1. La3GaCrTe7 [P1], at 300 K: ML-r²SCAN lattice thermal diffusivity 0.48 mm²/s
2. HfGa2O5 [P2_1/c, No. 14], temperature: 300 K: ML-r²SCAN lattice thermal diffusivity 1.87 mm²/s
3. Cs3Ta3O12B2 [P-62m, No. 189], temperature: 300 K: ML-r²SCAN lattice thermal diffusivity 1.29 mm²/s
4. SnY2BaSe6 [P2_1/m, No. 11], temperature: 300 K: ML-r²SCAN lattice thermal diffusivity 0.79 mm²/s
5. Mn14BeZn7As14P2 [P2], at 300 K: ML-r2SCAN+rVV10 lattice thermal diffusivity 1.63 mm²/s
6. Bi2AgAlCa3O8 [P-1, No. 2], temperature: 300 K: ML-r²SCAN lattice thermal diffusivity 0.94 mm²/s
7. MoAgBa2O6 [C2/m, No. 12], temperature: 300 K: ML-r²SCAN lattice thermal diffusivity 0.78 mm²/s
8. TiK2P2 [Ibam, No. 72], temperature: 300 K: ML-r2SCAN+rVV10 lattice thermal diffusivity 1.83 mm²/s
9. CdYAsSe [C2/m, No. 12], temperature: 300 K: ML-r2SCAN+rVV10 lattice thermal diffusivity 1.29 mm²/s
10. K2As4O11 [C2/m, No. 12], temperature: 300 K: ML-r²SCAN lattice thermal diffusivity 0.67 mm²/s
11. Tl2EuSiS4 [P3121], at 300 K: ML-r²SCAN lattice thermal diffusivity 0.299 mm²/s
12. ZnMgK2F6 [P4/mmm, No. 123], temperature: 300 K: ML-r²SCAN lattice thermal diffusivity 1.08 mm²/s